Estimates for ideal, clean interfaces

PtGe2(110)/CuInO2(11-20) stack by ML-r2SCAN+rVV10 (remark: this method failed a lab check: work of separation) => work of separation 1.28 J/m²